single-layer ZrSe2/TiN(100) by ML-r²SCAN+rVV10 with HSE06 band edges (remark: this method failed a lab check) -> ΦBn 0.18 eV
single-layer WS2/NbS2 by ML-r²SCAN+rVV10 with HSE06 band edges (remark: this method failed a lab check) -> ΦBn 1.98 eV
single-layer PtS2/Fe(110) by ML-r²SCAN+rVV10 with HSE06 band edges (remark: this method failed a lab check) -> ΦBn 1.30 eV
single-layer WSe2/Fe(110) by ML-r²SCAN+rVV10 with HSE06 band edges (remark: this method failed a lab check) -> ΦBn 0.79 eV
single-layer PdS2/ZrSiTe by ML-r²SCAN+rVV10 with HSE06 band edges (remark: this method failed a lab check) -> ΦBn 0.93 eV
monolayer SnS on TiS2 by ML-r²SCAN+rVV10 with HSE06 band edges (remark: this method failed a lab check) -> ΦBn 1.89 eV
monolayer BiOBr on TiC(100) by ML-r²SCAN+rVV10 with HSE06 band edges (remark: this method failed a lab check) -> ΦBn -0.20 eV
single-layer SnO/Ti(0001) by ML-r²SCAN+rVV10 with HSE06 band edges (remark: this method failed a lab check) -> ΦBn 1.63 eV
monolayer arsenene on Ru(11-20) by ML-r²SCAN+rVV10 with HSE06 band edges (remark: this method failed a lab check) -> ΦBn 1.05 eV
single-layer PtSe2/Ru(0001) by ML-r²SCAN+rVV10 with HSE06 band edges (remark: this method failed a lab check) -> ΦBn 1.13 eV
monolayer ZrSe2 on Cd(10-10) by ML-r²SCAN+rVV10 with HSE06 band edges (remark: this method failed a lab check) -> ΦBn 0.23 eV
single-layer phosphorene/RhTe2 by ML-r²SCAN+rVV10 with HSE06 band edges (remark: this method failed a lab check) -> ΦBn 1.08 eV
single-layer α-In2Se3 (tetrahedral In down)/TiS2 by ML-r²SCAN+rVV10 with HSE06 band edges (remark: this method failed a lab check) -> ΦBn 1.35 eV
monolayer GaS on TaN(100) by ML-r²SCAN+rVV10 with HSE06 band edges (remark: this method failed a lab check) -> ΦBn 0.68 eV
single-layer PbI2/TiSe2 by ML-r²SCAN+rVV10 with HSE06 band edges (remark: this method failed a lab check) -> ΦBn 1.26 eV
single-layer Sb2Te3/Hf(0001) by ML-r²SCAN+rVV10 with HSE06 band edges (remark: this method failed a lab check) -> ΦBn -0.17 eV